# Estimates from a network trained on simulations for known or invented materials (not calculations)

[ML-HSE06 + spin-orbit coupling] In0.5Ga0.5As0.9375Sb0.0625/In0.25Al0.6875Ga0.0625As on GaAs0.34P0.66(110) (remark: this method failed a lab check): valence-band offset (In0.5Ga0.5As0.9375Sb0.0625 minus In0.25Al0.6875Ga0.0625As) = 0.6 eV
[ML-r²SCAN with HSE06 band edges] LaGa2 contact to Si (110), with Se segregation (remark: this method failed a lab check): Schottky barrier height for electrons = 0.4 eV
[ML-r²SCAN+rVV10] a-Si–As–P–Te (35 at.% Si, 14 at.% As, 15 at.% P and 36 at.% Te) (remark: a learned potential made the glass): volumetric mass density = 4.1 g/cc
[ML-r2SCAN] La3ScCr2 intermetallic (space group Ibam): unscreened plasma frequency = 2.1 eV
[ML-r²SCAN+rVV10] Cr (110)/1L MoSi2N4 junction: unrelaxed work of adhesion = 1.0 J/m²
[ML-r2SCAN] TiN contact to Si (001): specific interfacial energy = 2.0 J/m²
[ML-HSE06 + spin-orbit coupling] AlSb/InAs0.125P0.5Sb0.375 (substrate: InP(001)) (remark: this method failed a lab check): conduction-band offset (InAs0.125P0.5Sb0.375 minus AlSb) = -0.6 eV
[ML-r²SCAN+rVV10 with HSE06 band edges] Ba(110) on SrHfO3(001) (orthorhombic perovskite structure): Schottky barrier height for electrons = 0.9 eV